# A fitted model's guesses for real and hypothetical materials (not first-principles results)

At the ML-r2SCAN meta-GGA level, a dilute Co solute in Al (Fm-3m) shows an E_sol relative to the pure solute element of -0.71 eV.